Surrogate-model predictions

boron subphosphide (10-11)/barium stannate (110) interface by estimated r2SCAN+rVV10 -> work of separation 2.83 J m⁻²
lanthanum antimonide (100)/titanium carbide (100) interface by estimated r2SCAN+rVV10 -> work of separation 1.13 J m⁻²
cubic zinc sulfide (110)/ScNiBi (110) interface by estimated r2SCAN+rVV10 -> work of separation 0.98 J m⁻²
terbium (0001)/Ta2AlC (0001) interface by estimated r2SCAN+rVV10 -> work of separation 3.59 J m⁻²
tetragonal barium titanate (110)/Ba2ZnN2 (001) interface by estimated r2SCAN+rVV10 -> work of separation 0.92 J m⁻²
hafnium disilicide (010)/tetragonal yttrium disilicide (001) interface by estimated r2SCAN+rVV10 -> work of separation 3.01 J m⁻²
technetium (10-11)/indium (101) interface by estimated r2SCAN+rVV10 -> work of separation 3.12 J m⁻²
BiGaO3 (001)/sodium nitrate (10-11) interface by estimated r2SCAN+rVV10 -> work of separation 0.52 J m⁻²
Pd3S (110)/lead (100) interface by estimated r2SCAN+rVV10 -> work of separation 2.12 J m⁻²
Pm-3m TbMg(100) on R-3m Bi(0001) by estimated r2SCAN+rVV10 -> work of separation 1.83 J m⁻²
Cr3C (011)/triclinic HZO (001) [baddeleyite (001)] interface by estimated r2SCAN+rVV10 (remark: this method failed a lab check: work of separation) -> work of separation 2.71 J m⁻²
chromium dioxide (101)/Ni2In3 (10-10) interface by estimated r2SCAN+rVV10 -> work of separation 1.96 J m⁻²
A15 tungsten (110)/niobium triselenide (10-1) interface by estimated r2SCAN+rVV10 -> work of separation 2.45 J m⁻²
P4/mmm TaRu(101) on R-3m RbNdO2(10-14) by estimated r2SCAN+rVV10 (remark: this method failed a lab check: work of separation) -> work of separation 1.24 J m⁻²
P63/mmc Ta2AlC(0001) on F-43m InSb(100) by estimated r2SCAN+rVV10 (remark: this method failed a lab check: work of separation) -> work of separation 2.74 J m⁻²
platinum silicide (100)/tantalum hemicarbide (10-10) interface by estimated r2SCAN+rVV10 -> work of separation 4.72 J m⁻²